Estimated by a model fitted to DFT

* o-HfO₂ (space group Pca2₁), defect pair of a Zr atom occupying a Hf lattice site and a Li atom occupying a Hf lattice site (ZrHf–LiHf): surrogate HSE (remark: shallow levels aren't counted) (−/3−) defect level above the top of the valence band 1.66 eV
* 4H-SiC (space group P63mc), Ge on Si's site next to Ru on Si's site: ML-estimated HSE (remark: shallow levels aren't counted) acceptor ionization energy (0/−) 2.21 eV
* theta-Al₂O₃, defect pair of a Cu atom occupying an Al lattice site and a Cu atom occupying an Al lattice site (CuAl–CuAl): estimated HSE (remark: shallow levels aren't counted) (−/2−) defect level above the top of the valence band 2.1 eV